Values estimated by a neural network for known or invented materials

We ran ML-HSE on terbium on the strontium site (Tb_Sr) in Ga6Sr5O14 in P21/c (remark: further charges may be stable; 4f levels left out) and found that its transition level above valence band (+1/0) is 4.7 eV.

When a gallium vacancy (V_Ga) in GaYN2 in I-42d is calculated with ML-r²SCAN with HSE06 band edges (remark: further charges may be stable), the transition level above valence band (+1/0) is 1.4 eV.

We ran ML-r²SCAN with HSE06 band edges on F on O's site in BiNbO4 in P-1 (remark: further charges may be stable) and found that its transition level above valence band (+1/0) is 3.2 eV.

We ran ML-DD-RSH-CAM on an oxygen vacancy (V_O) in Mo3InCuO8 in P63mc (remark: further charges may be stable) and found that its transition level above valence band (+1/0) is 1.1 eV.

When magnesium on the copper site (Mg_Cu) in Cu2CaS2 in P-3m1 is calculated with ML-r²SCAN with HSE06 band edges (remark: further charges may be stable), the transition level above valence band (+1/0) is 2.4 eV.

When Cl on O's site in Bi2O2(SeO4) in Ccce is calculated with ML-HSE (remark: further charges may be stable), the transition level above valence band (+1/0) is 2.4 eV.

We ran ML-r²SCAN with HSE06 band edges on antimony on the scandium site (Sb_Sc) in TiSc2CaO6 in R3 (remark: further charges may be stable) and found that its transition level above valence band (+1/0) is 3.9 eV.

We ran ML-r²SCAN with HSE06 band edges on Cl on F's site in MgF2 in P42/mnm (remark: further charges may be stable) and found that its transition level above valence band (+1/0) is 1.7 eV.

When an oxygen vacancy (V_O) in RaSiO3 in Pnma is calculated with ML-DD-RSH-CAM (remark: further charges may be stable), the transition level above valence band (+1/0) is 4.7 eV.

When selenium on the fluorine site (Se_F) in AlLuO2F2 in C2/c is calculated with ML-HSE (remark: further charges may be stable), the transition level above valence band (+1/0) is 2.6 eV.

When O vacancy in FrTlO in I4/mmm is calculated with ML-HSE (remark: further charges may be stable), the transition level above valence band (+1/0) is 1.3 eV.

We ran ML-r²SCAN with HSE06 band edges on F on O's site in KS2O3 in Cc (remark: further charges may be stable) and found that its transition level above valence band (+1/0) is 2.1 eV.

We ran ML-HSE on Se on P's site in ZnP2 in P43212 (remark: further charges may be stable) and found that its transition level above valence band (+1/0) is 1.7 eV.

When fluorine on the oxygen site (F_O) in double perovskite barium indium niobate is calculated with ML-r²SCAN with HSE06 band edges (remark: further charges may be stable), the transition level above valence band (+1/0) is 4.2 eV.

When Mo on Mg's site in Ba2MgBi2 in Cmc21 is calculated with ML-r²SCAN+rVV10 with HSE06 band edges (remark: further charges may be stable), the transition level above valence band (+1/0) is 0.3 eV.

When antimony on the fluorine site (Sb_F) in ScCaBaSbF4 in P4/nmm is calculated with ML-HSE (remark: further charges may be stable), the transition level above valence band (+1/0) is 0.2 eV.

We ran ML-DD-RSH-CAM on iridium on the vanadium site (Ir_V) in bismuth orthovanadate in I41/amd (remark: further charges may be stable) and found that its transition level above valence band (+1/0) is 1.8 eV.

When sulfur on the yttrium site (S_Y) in Y4CaS7 in Cm is calculated with ML-HSE (remark: further charges may be stable), the transition level above valence band (+1/0) is 0.7 eV.

We ran ML-HSE on Gd on In's site in In18Co2SeO36 in P-1 (remark: further charges may be stable; 4f levels left out) and found that its transition level above valence band (+1/0) is 0.4 eV.

When an oxygen vacancy (V_O) in dibarium titanate in P6222 is calculated with ML-DD-RSH-CAM (remark: further charges may be stable), the transition level above valence band (+1/0) is 4.8 eV.

We ran ML-r²SCAN with HSE06 band edges on Al on Zn's site in Zn2Ge2AsP3 in C2 (remark: further charges may be stable) and found that its transition level above valence band (+1/0) is 1.7 eV.

When Se on Hg's site in HgZn7Se8 in P-43m is calculated with ML-r²SCAN with HSE06 band edges (remark: further charges may be stable), the transition level above valence band (+1/0) is 0.5 eV.

When strontium on the calcium site (Sr_Ca) in CaSr2N2 in I4/mmm is calculated with ML-r²SCAN with HSE06 band edges (remark: further charges may be stable), the transition level above valence band (+1/0) is 0.2 eV.

We ran ML-r²SCAN with HSE06 band edges on fluorine on the selenium site (F_Se) in RuPSe in P21/c (remark: further charges may be stable) and found that its transition level above valence band (+1/0) is 0.3 eV.